Task: estimate the ML-r²SCAN result for AcPO4 (space group C2/c) (remark: without LO-TO splitting).
Answer: highest zone-center phonon 1059 cm-1

Q: What does ML-r2SCAN+rVV10 give for C16H14N4OS (space group P-1)?
A: The electron effective mass is 6.8 m_e.

Q: What does ML-r²SCAN give for V_Gd^× in GdY2Si (space group I4_1/amd) (gadolinium chemical potential at its upper limit)?
A: The formation energy is 2.03 eV.

Task: estimate the ML-r²SCAN result for the silver–lutetium anti-site defect pair in Ag2Lu2SeTe3 (space group C2) (charge: 0).
Answer: energy to exchange two nearby atoms 1.17 eV

Q: What does ML-r2SCAN with HSE06 band edges give for MgY on Si(111), with segregated B (remark: this method failed a lab check)?
A: The electron barrier is 0.37 eV.

Q: What does ML-r2SCAN+rVV10 give for a-Ba14Sb46Se40 (at.%) (remark: a learned potential made the glass)?
A: The density is 5.50 g/cm³.

Q: What does ML-DD-RSH-CAM give for N on O's site in LiBGe2O6 (space group C2/c) (remark: further charges may be stable)?
A: The transition level above valence band (0/-1) is 4.50 eV.

Task: estimate the ML-r²SCAN result for AgMgScF6 (space group P-31c).
Answer: hole mass 7.8 m_e

Task: estimate the ML model of a dielectric-dependent hybrid+SOC result for PbHf0.25Ti0.75O3/LaAl0.5In0.5O3 on SrTiO3(001) (remark: this method failed a lab check).
Answer: hole barrier from the first layer into the second 1.28 eV

Task: estimate the ML-r²SCAN result for MgRuGa2 (space group Cmcm).
Answer: mean linear thermal expansion at 300 K 12.7 ppm/K

Q: What does ML-r2SCAN+rVV10 with HSE06 band edges give for P63mc AlN(10-10) on C2/c BiO2(11-1)?
A: The valence offset (film less substrate) is 0.53 eV.

Q: What does ML-r²SCAN give for ZrOs2 on GaN(000-1)?
A: The interface energy is 0.46 J/m².